## AgZn2GaSe4 (I-42m), (001) surface, from the bulk band edges
ML-DFT (r2SCAN) results
valence band maximum below the vacuum level: 5.5 eV

## O11Te3V2 (P21212, orthorhombic), (010) surface plane, from the bulk band edges
ML-hybrid DFT (HSE06) results
valence band maximum below the vacuum level: 8.8 eV